1. HgZnSe2 (Pmc21): ML-r2SCAN and r2SCAN+rVV10 optical permittivity ε_opt 8.6